Machine-learning estimates, not calculations

GaN, Zn-Zr pair (Zn_Ga–Zr_Ga) by ML-predicted HSE -> binding energy (positive if they attract) (Fermi level at the conduction band's bottom) 0.57 eV